Estimated by a model fitted to DFT

{"formula": "I-4 Ti3Ge(101) on P4/mmm TiAl(101)", "xc": "ML-estimated r2SCAN+rVV10", "W_sep [J m⁻²]": 3.44}
{"formula": "holmium arsenide (100) (Fm-3m)/Ta5B6(010) (Cmmm) stack", "xc": "ML-estimated r2SCAN+rVV10", "W_sep [J m⁻²]": 2.18}
{"formula": "Co2MnGa(110) (Fm-3m)/niobium iron antimonide (110) (F-43m) stack", "xc": "ML-estimated r2SCAN+rVV10", "remark": "this method failed a lab check: work of separation", "W_sep [J m⁻²]": 4.22}
{"formula": "Ni2In3(0001) (P-3m1)/nickel titanate (0001) (R-3) stack", "xc": "ML-estimated r2SCAN+rVV10", "remark": "this method failed a lab check: work of separation", "W_sep [J m⁻²]": 1.26}
{"formula": "Cmcm ScSi(010) on Pm-3n Nb3Au(111)", "xc": "ML-estimated r2SCAN+rVV10", "W_sep [J m⁻²]": 2.96}
{"formula": "molybdenum(100) (Im-3m)/TbMg(100) (Pm-3m) stack", "xc": "ML-estimated r2SCAN+rVV10", "W_sep [J m⁻²]": 3.21}
{"formula": "silver(110) (Fm-3m)/gallium(II) sulfide (0001) (P6_3/mmc) stack", "xc": "ML-estimated r2SCAN+rVV10", "remark": "this method failed a lab check: work of separation", "W_sep [J m⁻²]": 0.6}
{"formula": "Na(110) on Na2O(111) (antifluorite structure)", "xc": "ML-estimated r2SCAN+rVV10", "remark": "this method failed a lab check: a work of adhesion's change between two substrates", "W_sep [J m⁻²]": 0.28}
{"formula": "tantalum ditelluride (20-1) (C2/m)/titanium monosilicide (210) (Pnma) stack", "xc": "ML-estimated r2SCAN+rVV10", "W_sep [J m⁻²]": 0.76}
{"formula": "Hf2Te(001) (C2/m)/molybdenum diboride (01-12) (R-3m) stack", "xc": "ML-estimated r2SCAN+rVV10", "W_sep [J m⁻²]": 2.09}
{"formula": "potassium(110) (Im-3m)/LaRu2(111) (Fd-3m) stack", "xc": "ML-estimated r2SCAN+rVV10", "W_sep [J m⁻²]": 0.72}
{"formula": "nickel antimonide (10-10) (P6_3/mmc)/hafnium diboride (10-11) (P6/mmm) stack", "xc": "ML-estimated r2SCAN+rVV10", "W_sep [J m⁻²]": 1.61}
{"formula": "Zr3AlN(001) (Cmcm)/Ti3AlN(110) (Pm-3m) stack", "xc": "ML-estimated r2SCAN+rVV10", "W_sep [J m⁻²]": 3.71}
{"formula": "Pt3Sn(111) on LaScO3(001) (orthorhombic perovskite structure)", "xc": "ML-estimated r2SCAN+rVV10", "remark": "this method failed a lab check: a work of adhesion's change between two substrates", "W_sep [J m⁻²]": 1.26}
{"formula": "PdCoO2(01-12) (R-3m)/dinickel silicide (001) (Pnma) stack", "xc": "ML-estimated r2SCAN+rVV10", "W_sep [J m⁻²]": 2.39}
{"formula": "titanium monoboride (101) (Pnma)/titanium nitride (100) (Fm-3m) stack", "xc": "ML-estimated r2SCAN+rVV10", "W_sep [J m⁻²]": 3.01}
{"formula": "KPrO2(10-14) (R-3m)/barium hexafluorotitanate (10-10) (R-3m) stack", "xc": "ML-estimated r2SCAN+rVV10", "W_sep [J m⁻²]": 0.65}
{"formula": "samarium(0001) (P6_3/mmc)/hafnium(10-11) (P6_3/mmc) stack", "xc": "ML-estimated r2SCAN+rVV10", "W_sep [J m⁻²]": 2.72}
{"formula": "molybdenum(110) on a B-terminated aluminium diboride-type aluminum diboride (0001) substrate", "xc": "ML-estimated r2SCAN+rVV10", "remark": "this method has passed no lab check, and failed one on pairs that react", "W_sep [J m⁻²]": 5.01}
{"formula": "gallium(010) on a cubic perovskite-type SrVO3(110) substrate", "xc": "ML-estimated r2SCAN+rVV10", "remark": "this method has passed no lab check, and failed one on pairs that react", "W_sep [J m⁻²]": 0.99}
{"formula": "F-43m BeTe(110) on C2/m HgCdO2(11-1)", "xc": "ML-estimated r2SCAN+rVV10", "W_sep [J m⁻²]": 0.89}
{"formula": "Bi3Se4(0001) (R-3m)/cobalt(110) (Fm-3m) stack", "xc": "ML-estimated r2SCAN+rVV10", "W_sep [J m⁻²]": 2.2}
{"formula": "terbium monotelluride (100) (Fm-3m)/niobium monoxide (100) (Pm-3m) stack", "xc": "ML-estimated r2SCAN+rVV10", "W_sep [J m⁻²]": 2.19}
{"formula": "MgPd(110) (Pm-3m)/silicon(110) (Fd-3m) stack", "xc": "ML-estimated r2SCAN+rVV10", "remark": "this method failed a lab check: work of separation", "W_sep [J m⁻²]": 2.63}
{"formula": "samarium(0001) (P6_3/mmc)/gallium nitride (111)A (F-43m) stack", "xc": "ML-estimated r2SCAN+rVV10", "remark": "this method failed a lab check: work of separation", "W_sep [J m⁻²]": 3.64}
{"formula": "bismuth dioxide (100) (C2/c)/copper tungsten sulfide (001) (I-42m) stack", "xc": "ML-estimated r2SCAN+rVV10", "W_sep [J m⁻²]": 0.26}
{"formula": "SrMg2As2(0001) (P-3m1)/gallium arsenide (111)B (F-43m) stack", "xc": "ML-estimated r2SCAN+rVV10", "W_sep [J m⁻²]": 1.15}
{"formula": "cobalt aluminide (110) (Pm-3m)/YCuS2(001) (Pnma) stack", "xc": "ML-estimated r2SCAN+rVV10", "remark": "this method failed a lab check: work of separation", "W_sep [J m⁻²]": 0.88}
{"formula": "copper(100) (Fm-3m)/Sr3GaN3(0001) (P6_3/m) stack", "xc": "ML-estimated r2SCAN+rVV10", "remark": "this method failed a lab check: work of separation", "W_sep [J m⁻²]": 1.5}
{"formula": "P63/mmc AuSn(10-10) on P6/mmm LaCu2(10-11)", "xc": "ML-estimated r2SCAN+rVV10", "W_sep [J m⁻²]": 2.3}
{"formula": "niobium gallium carbide (0001) (P6_3/mmc)/cadmium(0001) (P6_3/mmc) stack", "xc": "ML-estimated r2SCAN+rVV10", "W_sep [J m⁻²]": 2.84}
{"formula": "indium(001) (I4/mmm)/Cs2P3(111) (Fmmm) stack", "xc": "ML-estimated r2SCAN+rVV10", "remark": "this method failed a lab check: work of separation", "W_sep [J m⁻²]": 0.4}